Properties predicted by machine learning for materials that may not exist

Calculations on Rb2NaAs in C2/c with ML-r2SCAN and r2SCAN+rVV10 yield a high-frequency relative permittivity of 6.13.
Calculations on Ga0.0625In0.9375P/InP0.6875As0.3125, pseudomorphic on In0.25Al0.75As(001) with ML-HSE06 + spin-orbit coupling (remark: this method failed a lab check) yield a ΔEv (In0.9375Ga0.0625P relative to InAs0.3125P0.6875) of -0.25 eV.
Calculations on Ga2SrP2 in C2/m, monoclinic with ML-DFT (r2SCAN) yield a B0 of 61 GPa.
With ML-r2SCAN+rVV10, we obtain for glassy Ta2O5-HfO2-WO3 (molar ratio 40.8:39.4:19.7) (remark: a learned potential made the glass) a Young's modulus of 86 GPa.
With ML-hybrid DFT (HSE06), we obtain for Ir16ReBe8Zn7 in P1, triclinic an estimated band-gap energy of 0.00 eV.
With ML-DFT (r2SCAN), we obtain for non-crystalline Si0.87Mg0.13O1.87 (remark: a learned potential made the glass) a ΔE_form of -2.91 eV/atom.
Calculations on Ga2Mg2SeS4 in P-3m1, trigonal (at a temperature of 300 K) with ML-r2SCAN+rVV10 yield an isotope-pure lattice thermal conductivity (LTC) of 9.4 W/m·K.
Calculations on Ca3TeSe2 in P-3m1 (at 300 K) with ML-r2SCAN+rVV10 yield an isotope-pure lattice thermal conductivity (LTC) of 8.0 W/m·K.
With ML-r2SCAN+D3, we obtain for non-crystalline Se0.58As0.28Sb0.08Ge0.06 (remark: a learned potential made the glass) a ΔE_form of -0.08 eV/atom.
Calculations on UK2Te2Se in C2/m, monoclinic with ML-r2SCAN+rVV10 yield an estimated band-gap energy of 0.50 eV.
With ML-HSE06 + spin-orbit coupling, we obtain for Ga0.125Al0.875P/In0.75Ga0.25As0.625P0.375, pseudomorphic on In0.125Al0.875As(001) (remark: this method failed a lab check) a ΔEv (Al0.875Ga0.125P relative to In0.75Ga0.25As0.625P0.375) of -0.73 eV.
With ML-DFT (r2SCAN), we obtain for the (111) Rb2TeO4 surface in Fd-3m, cubic a specific surface energy of 0.30 J m⁻².